# Learned estimates of DFT results for real and hypothetical materials (not simulated directly)

Formula & Theory & Remark & Work of separation [J/m²] \\
\hline
I4/mmm In(110) on Pnma Na2S5(110) & ML-r²SCAN+rVV10 & this method failed a lab check & 0.41 \\
F-43m BAs(110) on P-3m1 Sm2O2Se(01-11) & ML-r²SCAN+rVV10 & this method failed a lab check & 0.68 \\
ScS(100)/body-centered cubic W(111) interface & ML-r²SCAN+rVV10 & this method failed a lab check & 2.42 \\
ZrSe₂(0001)/Ti₅Si₄(100) interface & ML-r²SCAN+rVV10 & this method failed a lab check & 1.41 \\
TaN(10-11) [P-62m]/t-ZrO₂(001) interface & ML-r²SCAN+rVV10 & this method failed a lab check & 2.20 \\
I4/mmm In(101) on R3c Ag3AsSe3(11-20) & ML-r²SCAN+rVV10 & this method failed a lab check & 0.75 \\
R-3m Bi(0001) on R-3m Bi4Se3(0001) & ML-r²SCAN+rVV10 & this method failed a lab check & 0.41 \\
Ru₂Si(100)/Ga₂Te₅(100) interface & ML-r²SCAN+rVV10 & this method failed a lab check & 2.55 \\
Bi₂S₃(100)/ScF₃(110) interface & ML-r²SCAN+rVV10 & this method failed a lab check & 0.38 \\
Bi₂Ti₄O₁₁(100)/SrNb₄O₆(001) interface & ML-r²SCAN+rVV10 & this method failed a lab check & 1.36 \\
Ba₃SnO(100)/SrO(100) interface & ML-r²SCAN+rVV10 & this method failed a lab check & 0.60 \\
Sm(0001)/ZnCr₂O₄(100) interface, lattice match 2 & ML-r²SCAN+rVV10 & this method failed a lab check & 3.99 \\
Fm-3m TiN(100) on I41/amd ScVO4(110), fit 2 & ML-r²SCAN+rVV10 & this method failed a lab check & 1.24 \\
Ir₄Si₅(001)/TiH₂(112) interface, lattice match 3 & ML-r²SCAN+rVV10 & this method failed a lab check & 2.69 \\
SiGe(110)/HfO₂(010) [Pbca] interface & ML-r²SCAN+rVV10 & this method failed a lab check & 1.80 \\
TmIn₃(100)/ScAlO₃(001) interface & ML-r²SCAN+rVV10 & this method failed a lab check & 1.62 \\
Nb₃Al₂C(110)/TaSb₂(20-1) interface & ML-r²SCAN+rVV10 & this method failed a lab check & 2.42 \\
Ba₂SnO₄(001)/BaO₂(001) interface & ML-r²SCAN+rVV10 & this method failed a lab check & 0.55 \\
V₂O₅(001)/Ba₃SiO₅(110) interface & ML-r²SCAN+rVV10 & this method failed a lab check & 1.08 \\
Ru(10-11)/SrSe(100) interface & ML-r²SCAN+rVV10 & this method failed a lab check & 1.38 \\
La₂Zr₂O₇(110)/RuSi(110) interface, lattice match 2 & ML-r²SCAN+rVV10 & this method failed a lab check & 1.15 \\
SrHCl(001)/BaSnO₃(110) interface, lattice match 3 & ML-r²SCAN+rVV10 & this method failed a lab check & 0.58 \\
Ag(110)/NaF(100) interface & ML-r²SCAN+rVV10 & this method failed a lab check & 0.41 \\
P63/mmc C(0001) on C2/c NdNbO4(22-1), fit 3 & ML-r²SCAN+rVV10 & this method failed a lab check & 0.36 \\